Surrogate-model predictions

P6/mmm LaGa2(10-12) on I4/mmm In(001) by surrogate r²SCAN+rVV10 → work of separation 1.8 J m⁻²
monoclinic ZrSe3(001) grown on orthorhombic Sb2S3(100) by surrogate r²SCAN+rVV10 → work of separation 0.2 J m⁻²
F-43m BP(111)A on P-3m1 ZrSe2(0001) by surrogate r²SCAN+rVV10 → work of separation 0.6 J m⁻²
trigonal Sc2C(0001) grown on monoclinic Nb2O5(100) by surrogate r²SCAN+rVV10 (remark: this method failed a lab check: work of separation) → work of separation 4.8 J m⁻²